Calculated results with some random noise added

Task: estimate the approximate HSE06 result for an empty O lattice site with the Nb-on-Hf substitution as its nearest neighbour in monoclinic HfO2.
Answer: binding energy associated with Nb_Hf(-1) + v_O(-2) → Nb_Hf–v_O(-3) 0.41 eV